a-Si25.4Sr11.9O62.7 by ML-r²SCAN+rVV10 (remark: a learned potential made the glass) -> modulus of elasticity in tension 62 GPa
a-Zr19.2Al10.8La6.1O63.8 by ML-r²SCAN+rVV10 (remark: a learned potential made the glass) -> modulus of elasticity in tension 126 GPa
amorphous iridium-boron-phosphorus (16 at.% Ir, 19 at.% B and 65 at.% P) by ML-r2SCAN (remark: a learned potential made the glass; the modulus is about 15% above a fully relaxed glass's) -> modulus of elasticity in tension 106 GPa
amorphous Ga61Zr39 oxide by ML-r²SCAN+rVV10 (remark: a learned potential made the glass) -> modulus of elasticity in tension 122 GPa
amorphous germanium-arsenic-tellurium-selenium (24 at.% Ge, 40 at.% As, 11 at.% Te and 25 at.% Se) by ML-r²SCAN+rVV10 (remark: a learned potential made the glass) -> modulus of elasticity in tension 25.2 GPa
amorphous barium-silicon-tellurium-selenium (27 at.% Ba, 4 at.% Si, 44 at.% Te and 25 at.% Se) by ML-r²SCAN+rVV10 (remark: a learned potential made the glass) -> modulus of elasticity in tension 23.3 GPa
amorphous silicon-tellurium-selenium (10 at.% Si, 16 at.% Te and 74 at.% Se) by ML-r²SCAN+rVV10 (remark: a learned potential made the glass) -> modulus of elasticity in tension 13.3 GPa
a-Al23.5Ti13.8O62.8 by ML-r²SCAN+rVV10 (remark: a learned potential made the glass) -> modulus of elasticity in tension 148 GPa
amorphous arsenic-selenium-sulfur (58 at.% As, 21 at.% Se and 21 at.% S) by ML-r²SCAN+rVV10 (remark: a learned potential made the glass) -> modulus of elasticity in tension 17.4 GPa
iron-tungsten-boron metallic glass (67 at.% Fe, 7 at.% W and 26 at.% B) by ML-r2SCAN (remark: a learned potential made the glass; the modulus is about 15% above a fully relaxed glass's) -> modulus of elasticity in tension 196 GPa
amorphous Mo89Pd7La4 oxide by ML-r²SCAN+rVV10 (remark: a learned potential made the glass) -> modulus of elasticity in tension 42.1 GPa
amorphous Ta54Ag46 oxide by ML-r²SCAN+rVV10 (remark: a learned potential made the glass) -> modulus of elasticity in tension 76 GPa
a-(B0.82In0.18)2O3 by ML-r²SCAN+rVV10 (remark: a learned potential made the glass) -> modulus of elasticity in tension 51.4 GPa
a-Nb11.8Al8.5In8.5Ba8.1O63.1 by ML-r²SCAN+rVV10 (remark: a learned potential made the glass) -> modulus of elasticity in tension 74 GPa
a-Al16.5Si14.5Hf10.3O27N31.7 by ML-r²SCAN+rVV10 (remark: a learned potential made the glass) -> modulus of elasticity in tension 174 GPa
a-Ta19.1Sn8Al3.7O69.2 by ML-r²SCAN+rVV10 (remark: a learned potential made the glass) -> modulus of elasticity in tension 104 GPa
amorphous silver-tin-antimony-sulfur (12 at.% Ag, 6 at.% Sn, 25 at.% Sb and 57 at.% S) by ML-r²SCAN+rVV10 (remark: a learned potential made the glass) -> modulus of elasticity in tension 26.3 GPa
amorphous Zr/Zn-doped SnO2 (14 cation % Zr and 7 cation % Zn) by ML-r²SCAN+rVV10 (remark: a learned potential made the glass) -> modulus of elasticity in tension 128 GPa
amorphous Sn26Sb30Se25Te19 by ML-r²SCAN+rVV10 (remark: a learned potential made the glass) -> modulus of elasticity in tension 26.1 GPa
amorphous silver-boron-selenium-sulfur (11 at.% Ag, 15 at.% B, 19 at.% Se and 55 at.% S) by ML-r²SCAN+rVV10 (remark: a learned potential made the glass) -> modulus of elasticity in tension 21.2 GPa
amorphous Mg31Sn26In23W20 oxide by ML-r²SCAN+rVV10 (remark: a learned potential made the glass) -> modulus of elasticity in tension 100 GPa
amorphous Zr34Sc25Zn24Si17 oxide by ML-r²SCAN+rVV10 (remark: a learned potential made the glass) -> modulus of elasticity in tension 116 GPa
a-(Zr0.76Ti0.24)O2 by ML-r²SCAN+rVV10 (remark: a learned potential made the glass) -> modulus of elasticity in tension 138 GPa
a-In17.5Ge15.2Zn5.3O62 by ML-r²SCAN+rVV10 (remark: a learned potential made the glass) -> modulus of elasticity in tension 92 GPa